Machine-learning estimates, not calculations

{"formula": "orthorhombic Ru5Si3 (010)/cubic yttrium dodecaboride (100) junction", "xc": "surrogate r2SCAN+rVV10", "work of separation [J/m²]": 4.53}
{"formula": "Pm-3m SrHg(110) on R-3m CuRhO2(10-14)", "xc": "surrogate r2SCAN+rVV10", "remark": "this method failed a lab check: work of separation", "work of separation [J/m²]": 3.13}
{"formula": "cubic zirconium nitride (100)/hexagonal SrAg5 (11-21) junction", "xc": "surrogate r2SCAN+rVV10", "work of separation [J/m²]": 1.48}
{"formula": "bct protactinium (110)/monoclinic hafnium triselenide (101) junction", "xc": "surrogate r2SCAN+rVV10", "remark": "this method failed a lab check: work of separation", "work of separation [J/m²]": 2.92}
{"formula": "La(001) on ThO2(110) (fluorite structure)", "xc": "surrogate r2SCAN+rVV10", "remark": "this method failed a lab check: a work of adhesion's change between two substrates", "work of separation [J/m²]": 1.5}
{"formula": "gold (001) bonded to tantalum pentoxide (110)", "xc": "surrogate r2SCAN+rVV10", "remark": "this method failed a lab check: a work of adhesion's change between two substrates", "work of separation [J/m²]": 0.78}
{"formula": "P63mc ZnO(11-20) on R-3m Al4C3(0001)", "xc": "surrogate r2SCAN+rVV10", "work of separation [J/m²]": 1.58}
{"formula": "tetragonal BaNb4O6 (001)/stannite Cu2CdGeTe4 (110) junction", "xc": "surrogate r2SCAN+rVV10", "remark": "this method failed a lab check: work of separation", "work of separation [J/m²]": 0.74}